Machine-learning estimates, not calculations

Compound; Symmetry; Case; Theory; Remark; Result
4H-SiC; P63mc; interstitial Be atom in the first coordination shell of Ni occupying one Si site; ML-predicted HSE06; -; association energy for Ni_Si(-2) + Be_i(0) → Ni_Si–Be_i(-2) 1.02 eV
LiTaO3; R3c; Co on interstitial sites, q = +2, rhombohedral; ML-r2SCAN; -; energy barrier for diffusion (excluding formation) 1.88 eV
β-Ga2O3; -; complex of Mn at a Ga site and Sn replacing a Ga atom; ML-HSE06; -; neutral complex dissociation energy 1.86 eV
zinc-blende ZnSe; -; hydrogen interstitial beside rhenium substituting for zinc; ML-HSE06; -; association energy for Re_Zn(+1) + H_i(-1) → Re_Zn–H_i(0) 1.22 eV
zinc-blende BAs; -; Zr atom at an interstitial site in the +1 charge state; ML-estimated r2SCAN; -; activation energy for migration 2.87 eV
quartz-type GeO2; -; As on O's site next to P on Ge's site; estimated HSE06; shallow levels aren't counted; E(+4/+3) − E_VBM 0.52 eV
monoclinic HfO2; -; V_Hf defect next to N at an interstitial site; estimated HSE06; -; pair binding energy at total charge -1 4.72 eV
h-BN; -; complex of a Cr_i interstitial and an extra, interstitial Na atom; surrogate HSE06; -; complex binding energy, Cr_i(0) + Na_i(-1) → Cr_i–Na_i(-1) 1.93 eV
diamond cubic Si; Fd-3m; Be in place of one Si atom next to substitutional N on the Si sublattice; ML-estimated HSE06; -; binding energy (Fermi level at the conduction band's bottom) 0.81 eV
θ-Al2O3; -; nearest-neighbor pair of a molybdenum atom occupying an aluminum site and a Ba_Al substitution; ML-HSE06; -; defect-pair binding energy for Ba_Al(0) + Mo_Al(+2) → Ba_Al–Mo_Al(+2) 1.04 eV
cubic In2O3; -; complex of carbon substituting for oxygen and an iron interstitial; surrogate HSE06; shallow levels aren't counted; +1/0 charge-state transition energy above the VBM 2.46 eV
Hf0.5Zr0.5O2 in hafnia's polar orthorhombic form, with Hf and Zr in alternate (001) planes; -; Na_Zr substitution beside a Li atom occupying a Zr site; ML-predicted HSE06; shallow levels aren't counted; transition level below conduction band (-4/-6) 3.15 eV